Estimates, from a fitted model

Columns: ML-estimated band gap [eV]; ML-estimated formation enthalpy [eV/atom]
Ti2Zn6Ag3O8: 1.7, -1.64
CuZn2GeS4: 2.3, -0.71
Pb0.9Sr0.1S: 0.9, -0.67
CsDyCdS3: 3.2, -1.67
KHgBr1.66Cl1.34: 3.2, -1.27
Sn4Se0.96S0.04Br6: 2.4, -0.76
Nb3.6Ta0.4O5: 0.19, -2.46
Al0.5Mn0.5N [P63mc]: 2.2, -1.00